Approximate values: calculated results with some random noise added.

What does approximate HSE06 hybrid DFT give for the migration barrier height along [0 0 1] of diffusion of interstitial Cr in orthorhombic disilicon dinitride oxide (q = +1, unpaired electrons: 5)? about 0.28 eV.
The approximate dielectric-dependent hybrid + SOC result for the CBM of the second layer relative to the first layer of the β-Al0.25Ga1.75O3/β-Al1.5In0.5O3 interface on a (001) β-Ga2O3 substrate is about 0.61 eV.
Estimated n-SBH change for the B-on-Ge substitutional defect with 5 Ti and 1 Ge neighbours in the amorphous Ti0.50(Si,Ge)0.50 overlayer on Si0.5Ge0.5 (contact sample 13, site 1) (approximate r2SCAN (VASP, relaxed, k points: 4)): about 0.2 eV.
System: the GaAs0.625Sb0.375/GaAs interface on a (001) GaAs substrate; functional: approximate HSE06 + SOC; VBM of the first layer relative to the second layer: 0.54 eV.
For the Si0.75Ge0.25/Si(001) interface containing Cu interstitials (0.84×10¹⁴ per cm²) (remark: the alloy is an ordered stand-in), the impurity segregation energy (interface minus bulk Si0.75Ge0.25) expected from approximate r2SCAN meta-GGA is 0.0 eV.
According to approximate r2SCAN meta-GGA, the migration barrier in all three dimensions for vacancy-mediated Nb diffusion on the Ni sublattice in fluorite-type nickel disilicide (remark: The r2SCAN search in 96 sites also met a path whose top is at only about 2.6 eV) equals about 3.42 eV.
